Estimates from a network trained on simulations for materials that may not exist (not simulated directly)

Calculations on Ba3 N1 Sb1 in Pm-3m with ML-r2SCAN+rVV10 and r2SCAN yield a conduction-band polaron mass of 0.34 m_0.